Estimates, from a fitted model

ML-estimated mean atomic volume [Å³/atom]:
SeSi: 24
Gd2ZnS4: 23
CsNa2H4O2F3: 12.7
Cu(AsH6)2: 11.0
ZrGeAs: 18.5
CrH5C6O3F3: 11.3
NiV2Tl6As2S12: 24
NiLi2O4: 9.0
LiSr2IO6 [P2_1/c]: 12.6
K2Al5Bi2As3O19: 14.3
SbAg2SO4F3: 14.5
Re2H8I4N6O5: 16.5
K2Mn4Si8O21: 13.2
InCdRbS3: 28
LiCs2Al6FeC6: 15.1
Sr2Er2H2Ge4CO16: 12.7
GaSiGe3: 21
Na0.7K0.3Br: 30
K3Co2H8C6N9: 13.6
Cs5HfAs3: 40
H6Cu5S3SeO2: 12.8
As2PS10: 25
Hg4CdAl2MnTe9: 31
AlScNd: 25
VLiCS2N2F5 [P2_1/c]: 14.9
Ti2KAs2O10 [P21/c]: 13.9
W2Cs4Cl10O: 30
Au5Sm2Br21: 33
MnLi6S4: 16.6
YB2ClO4: 12.7
Ni3Na4Se6: 21
Na4Ge2Se5: 25